Estimated by a model fitted to DFT

lithium antimonide (110)/Bi<sub>2</sub>Al<sub>4</sub>O<sub>9</sub> (100) interface by ML-estimated r2SCAN+rVV10 -> work of separation 0.95 J/m²
AlB2-type yttrium disilicide (10-10)/hafnium nitride (100) interface by ML-estimated r2SCAN+rVV10 -> work of separation 1.82 J/m²
rhodium silicide (111)/zirconium monotelluride (11-20) interface by ML-estimated r2SCAN+rVV10 -> work of separation 2.64 J/m²
palladium (100)/cesium peroxide (011) interface by ML-estimated r2SCAN+rVV10 (remark: this method failed a lab check: work of separation) -> work of separation 0.61 J/m²
TbMg (100)/copper germanium telluride (101) interface by ML-estimated r2SCAN+rVV10 -> work of separation 2.46 J/m²
P4/mmm TiAlN2(110) [rock salt (100)] on I-42m Cu2ZnSiTe4(001) by ML-estimated r2SCAN+rVV10 (remark: this method failed a lab check: work of separation) -> work of separation 1.04 J/m²
niobium diboride (10-11)/lanthanum indate (001) interface by ML-estimated r2SCAN+rVV10 (remark: this method failed a lab check: work of separation) -> work of separation 2.06 J/m²
Pm-3n Mo3Si(100) on Fd-3m HfMo2(100) by ML-estimated r2SCAN+rVV10 -> work of separation 5.41 J/m²
molybdenum (110)/silicon disulfide (010) interface by ML-estimated r2SCAN+rVV10 (remark: this method failed a lab check: work of separation) -> work of separation 1.87 J/m²
chromium monoboride (111)/CuAl (10-1) interface by ML-estimated r2SCAN+rVV10 -> work of separation 3.01 J/m²
titanium aluminide (101)/indium oxide (11−20) (corundum structure) interface by ML-estimated r2SCAN+rVV10 (remark: this method failed a lab check: a work of adhesion's change between two substrates) -> work of separation 3.26 J/m²
Co<sub>2</sub>MnSn (100)/barium zinc oxysulfide (010) interface by ML-estimated r2SCAN+rVV10 (remark: this method failed a lab check: work of separation) -> work of separation 1.55 J/m²
barium nickelate (10-10)/ZnPdF<sub>6</sub> (01-12) interface by ML-estimated r2SCAN+rVV10 -> work of separation 1.11 J/m²
Bi<sub>4</sub>Se<sub>3</sub> (0001)/Gd<sub>2</sub>BiO<sub>2</sub> (001) interface by ML-estimated r2SCAN+rVV10 -> work of separation 2.1 J/m²
barium magnesium niobate (11-20)/cesium chloride (110) interface by ML-estimated r2SCAN+rVV10 -> work of separation 0.78 J/m²
barium tungstate (112)/dicalcium stannide (001) interface by ML-estimated r2SCAN+rVV10 -> work of separation 1.08 J/m²